compound; symmetry; method; result
LiGa(CO₃)₂; R-3; ML-DFT (r2SCAN); linear birefringence 0.263
Ga₄Co₂NiPt; P3m1; ML-DFT (r2SCAN); intensity reflection coefficient at 650 nm 50.7 %